Q: What does ML-r2SCAN with HSE06 band edges give for a film of ScAl3 on Si (100) (remark: this method failed a lab check)?
A: The ΦBn is 0.20 eV.

Q: What does ML-r2SCAN+rVV10 give for a (10-17)-oriented rhombohedral InSbO3 surface [R-3] (from the bulk band edges)?
A: The E_vac − E_VBM is 6.01 eV.

Task: estimate the ML-r2SCAN+rVV10 with HSE06 band edges result for 1L α-In2Se3 (octahedral In down)/Pb (111) (remark: this method failed a lab check).
Answer: ΦBn -0.53 eV

Q: What does ML-r2SCAN with HSE06 band edges give for a Si self-interstitial in olivine-type LiLuSiO4 (growth conditions most conducive to defect formation) (remark: further charges may be stable)?
A: The formation energy with the Fermi level at midgap is 2.90 eV.